Machine-learning estimates, not calculations

3C-CSi [F-43m], interstitial Ni atom paired with Pd at the Si position / ML-DFT-HSE06 / E_bind (Pd_Si^{×} + Ni_i^{•} -> (Pd_Si–Ni_i)^{•}, positive if bound): 0.99 eV
molybdenite (MoS2) [P6_3/mmc], interstitial H atom paired with Al at the Mo position / surrogate DFT-HSE06 (remark: shallow levels aren't counted) / (0/−) charge transition level above the VBM: 0.03 eV